Properties predicted by machine learning for known or invented materials (not simulated directly):

We ran ML-DFT-r2SCAN on K₂Sn₂O₃ (potassium tin oxide) [Pmna] (remark: without LO-TO splitting) and found that its highest optical phonon frequency at Γ is 673 cm⁻¹.
When the (110) face of Hf₃Ni₃Bi₄ intermetallic [I4̄3d] (from the bulk band edges) is calculated with ML-DFT-HSE06, the valence band maximum below the vacuum level is 4.68 eV.
We ran ML-DFT-r2SCAN on SrIr₈Sc₄ intermetallic [I4/m] and found that its modulus of rigidity is 67 GPa.
We ran ML-DFT-r2SCAN on CaSnIrO₆ (calcium tin iridium oxide) [P3̄1c] and found that its r2SCAN-calculated ε_inf is 6.27.